According to ML-r2SCAN+rVV10, La3NSe3 (P2_1/c, #14) has a formation energy of -2.24 eV per atom. According to ML-r2SCAN+rVV10 with HSE06 band edges, Nb on Mo's site in W7MoSe16 (P-6m2) (remark: further charges may be stable) has a transition level above valence band (0/-1) of 0.09 eV. At the ML-r2SCAN+rVV10 level, Sr3Nb3GaNi (P-6c2, #188) shows a plasma frequency of 2.44 eV. According to ML-r2SCAN meta-GGA, Pt2SeS3 (P21) has a hole mass of 1.12 m_e. At the ML-r2SCAN meta-GGA level, BaGaGe (Cm, #8) shows a plasma frequency of 2.79 eV. According to ML-r2SCAN meta-GGA, Pd and Cr on each other's sites in CrPd9Au2 (P4/mmm) (charge: 0) has an energy to exchange two nearby atoms of -0.07 eV. According to an ML model of a dielectric-dependent hybrid + spin-orbit coupling, the PbTiO3/Pb0.5Ba0.5TiO3 interface, strained to AgTaO3 (001) (remark: this method failed a lab check) has a hole barrier from the first layer into the second of 0.15 eV. At the ML-r2SCAN+D3 level, As0.04Sb0.43Te0.16S0.37 glass (remark: a learned potential made the glass) shows a formation energy of -0.09 eV/atom. According to ML-r2SCAN meta-GGA, Zr6Pd2O(110) surface (I4/mmm, #139) has a work function of 3.55 eV. According to ML-r2SCAN with HSE06 band edges, a vanadium-on-Cu substitution in Cu6Zn3Sn3Se4S8 (Cm, #8) (in the growth regime where the defect forms most readily) (remark: further charges may be stable) has a formation energy with Fermi level in mid gap of 1.72 eV. According to ML-r2SCAN+rVV10 with HSE06 band edges, TiN (001)/TiO2-terminated SrTiO3 (001) (cubic perovskite type) has an electron barrier of -0.02 eV. At the ML-r2SCAN+U level, AgPb2Zn2V3O12 (I41/acd) shows a shear modulus of 39.8 GPa. According to ML-r2SCAN meta-GGA, the interface between HfC and AlN (10-10) has an interface energy of 2.55 J/m². According to ML-r2SCAN+rVV10 with HSE06 band edges, an I4/mcm Ba3SiO5 (112)/P-3m1 SrMg2Sb2 (10-11) junction has a valence offset (film less substrate) of -2.07 eV. According to ML-r2SCAN+rVV10, the (100) surface of Fe2Si (Pnnm) has a work function of 4.39 eV. According to ML-r2SCAN meta-GGA, LaIr5 on Cd2SeTe(001) has an interface energy of -0.56 J/m². According to ML-r2SCAN+rVV10 with HSE06 band edges, S on the Ba site in BaAsS2 (C2, #5) (remark: further charges may be stable) has a transition level above valence band (+1/0) of 0.44 eV. At the ML-r2SCAN, quasi-harmonic to first order level, ScTaN2 (P6_3/mmc, #194) shows a mean linear thermal expansion at 300 K by r2SCAN of 5.4 10⁻⁶/K. At the ML-GW (G0W0 from HSE06) level, Mg5Al2V2GeN10 (P-3m1, #164) shows an estimated band gap of 1.73 eV. At the ML-r2SCAN+rVV10 with HSE06 band edges level, a Pnma Mg2SiO4 (101)/Pa-3 PtP2 (110) junction shows a valence offset (film less substrate) of -2.46 eV. According to an ML model of a dielectric-dependent hybrid + spin-orbit coupling, the Ba0.5Ca0.5Hf0.25Sn0.75O3/AgNbO3 interface, strained to KNbO3 (001) (remark: this method failed a lab check) has a hole barrier from the first layer into the second of -1.40 eV. At the ML-r2SCAN meta-GGA level, Lu6AlInO12(111) surface (Ia-3, #206) (from the bulk band edges) shows an ionization potential of 6.16 eV. At the ML-r2SCAN meta-GGA level, NaScSnO4 (P2_1/c, #14) (absolute temperature 300 K) shows an isotopically pure lattice thermal conductivity of 6.2 W/(m K). According to ML-r2SCAN+rVV10 with HSE06 band edges, Ni (001)/Nb2O5 (111) (B-type pentoxide type) has an electron barrier of 0.56 eV.